Surrogate-model predictions

Within surrogate HSE06, substitutional Mg on the Si site paired with Sn on the Si sublattice at nearest-neighbour distance in 4H-SiC is found to have an energy gain upon Mg_Si(-1) + Sn_Si(0) → Mg_Si–Sn_Si(-1) of -0.02 eV.
As on O's site next to Ge on Si's site in quartz (SiO2) [P3221] was studied in ML-HSE06, where its complex binding energy for total charge +3 equals 1.88 eV.
Within ML-HSE06, Nb occupying one Sn site and the N interstitial side by side in litharge-type SnO is found to have a binding energy of the 0 complex of 0.87 eV.
Within surrogate HSE06, a nearest-neighbor pair of N substituting for O and Lu on the Hf site in monoclinic HfO2 [P21/c] is found to have a binding energy (positive if they attract) (Lu_Hf(-1) + N_O(+3) → Lu_Hf–N_O(+2)) of 1 eV.
Within ML-HSE06, the nearest-neighbour configuration of the Y_Al substitutional defect and an extra Cl atom between lattice sites in alpha-Al2O3 [R-3c] is found to have a binding energy of the +1 complex of 0.54 eV.
Within ML-HSE06, a V_Al vacancy beside As substituting for N in wurtzite AlN is found to have a binding energy (positive if they attract) (As_N(+2) + v_Al(+1) → As_N–v_Al(+3)) of 6.44 eV.
Within ML-estimated HSE06, the first-neighbour pair formed by Sc on the In sublattice and one Na atom in place of a host Ga atom in InGaZnO4 [P2/m] (an ordered alloy) is found to have a binding energy for E_F pinned at mid-gap of 0.05 eV.
Ag on the Hf site paired with Ti on the Zr site in HfZrO4 [Pc] (an ordered alloy) was studied in ML-HSE06, where its reaction energy gain for Ag_Hf(-3) + Ti_Zr(0) → Ag_Hf–Ti_Zr(-3) equals 0.33 eV.
An interstitial Ga atom immediately neighbouring an extra Ga atom between lattice sites in wurtzite GaN [P63mc] was studied in ML-HSE06, where its Fermi-level-dependent binding energy at mid-gap equals -1.01 eV.
A nearest-neighbor pair of a lithium interstitial and substitutional oxygen on the carbon sublattice in cubic diamond (C) was studied in estimated HSE06, where its neutral binding energy equals 4.55 eV.
Within surrogate HSE06, the Zn_Si-V_Hf complex in HfSiO4 [I41/amd] is found to have a pair binding energy (Zn_Si(0) + v_Hf(0) → Zn_Si–v_Hf(0)) of 1.82 eV.
Within estimated HSE06, a selenium atom occupying a phosphorus site paired with a missing phosphorus atom in zinc-blende GaP is found to have a binding energy with the Fermi level at the conduction band's bottom of 0.77 eV.
F at an interstitial site next to B on the Al sublattice in rhombohedral LaAlO3 was studied in surrogate HSE06, where its defect-pair binding energy for B_Al(0) + F_i(0) → B_Al–F_i(0) equals 0.74 eV.
The Te_O-Na_i complex in tetragonal SrTiO3 was studied in surrogate HSE06, where its binding energy of the +1 complex equals 0.03 eV.
Interstitial C in the first coordination shell of substitutional Na on the Si site in silicon was studied in surrogate HSE06, where its binding energy of the pair in charge state 0 equals 1.79 eV.
The Ca_In-F_As pair in CuAu-type InGaAs2 (an ordered alloy) was studied in ML-predicted HSE06, where its binding energy (positive if they attract) (between neutral defects) equals 1.87 eV.
Within ML-estimated HSE06, a F interstitial paired with an extra, interstitial Fe atom in Cu2O [Pn-3m] is found to have a binding energy of the complex formed via F_i(-1) + Fe_i(+2) → F_i–Fe_i(+1) of 1.53 eV.
Within estimated HSE06, the 1NN complex of the Lu_Mg substitutional defect with Cd occupying one Mg site in MgO [Fm-3m] is found to have a defect-pair binding energy for Cd_Mg(+1) + Lu_Mg(+1) → Cd_Mg–Lu_Mg(+2) of -0.35 eV.
Within ML-estimated HSE06, Al in place of one Ge atom paired with As replacing an O atom in quartz-type GeO2 is found to have a binding energy in the neutral charge state of 2.4 eV.
W on In's site next to a vacancy of O in c-In2O3 was studied in surrogate HSE06, where its binding energy at E_F = the host's own trapped hole's level equals -1.79 eV.
Within estimated HSE06, the 1NN complex of a vacancy on the O sublattice with one Cl atom in place of a host N atom in sinoite (Si2N2O) is found to have a stabilization energy of the pair in Cl_N(0) + v_O(-1) → Cl_N–v_O(-1) of 1.25 eV.
The nearest-neighbour pair of Co at an interstitial site and Te on the O sublattice in monoclinic ZrO2 [P21/c] was studied in ML-HSE06, where its complex binding energy with E_F at the host's own trapped hole's level equals -2.63 eV.
Within surrogate HSE06, the nearest-neighbour pair of substitutional La on the Ga site and Zn occupying one Ga site in beta-Ga2O3 is found to have a binding energy (positive if they attract) (La_Ga(0) + Zn_Ga(+1) → La_Ga–Zn_Ga(+1)) of 0.35 eV.
Within surrogate HSE06, the Cu interstitial as a nearest neighbour of B at a site normally held by N in h-BN [P63/mmc] is found to have an association energy for B_N(-1) + Cu_i(+1) → B_N–Cu_i(0) of 2.95 eV.
Within ML-estimated HSE06, a Se_O substitution next to Zn in place of one Ti atom in rutile TiO2 is found to have a fixed-charge binding energy for Se_O(0) + Zn_Ti(-2) → Se_O–Zn_Ti(-2) of 0.33 eV.
Within surrogate HSE06, Ta on Si's site next to Ta on Si's site in beta-Si3N4 is found to have a binding energy with pair and constituents neutral of 1.32 eV.
A complex of W on the Zn site and a vacant Zn site in zinc-blende ZnS was studied in estimated HSE06, where its binding energy (attraction positive) for W_Zn(+1) + v_Zn(-2) → W_Zn–v_Zn(-1) equals 1.06 eV.
Within estimated HSE06, a complex of phosphorus in place of one molybdenum atom and interstitial cobalt in 2H-MoS2 [P63/mmc] is found to have an equilibrium binding energy at the conduction band's bottom of 0.54 eV.
Within ML-HSE06, one O atom in an interstitial position next to a single Cu atom replacing Ga in zinc-blende GaAs [F-43m] is found to have a fixed-charge binding energy (q = -2) of 0.03 eV.
Within ML-HSE06, Ga on the B site paired with a vacancy on the B site in cubic BAs is found to have a binding energy (positive if they attract) (between neutral defects) of 0.42 eV.
C substituting for In next to Se substituting for P in zinc-blende InP [F-43m] was studied in surrogate HSE06, where its binding energy at E_F = the conduction band's bottom equals 1.1 eV.
Se substituting for O beside As substituting for O in wurtzite ZnO was studied in ML-predicted HSE06, where its pair binding energy (As_O(+3) + Se_O(0) → As_O–Se_O(+3)) equals 0.97 eV.